Values estimated by a neural network for known or invented materials.

With ML-r2SCAN with HSE06 band edges, we obtain for Co_Fe in FeSbS (space group P2₁/c) (in the growth that favours it most) (remark: further charges may be stable) a defect formation energy E^f for a mid-gap Fermi level of 0.61 eV.
Calculations on Sr₃GeO (space group Imma) with ML-hybrid DFT (HSE06) yield a clamped-ion dielectric permittivity ε(∞) of 11.4.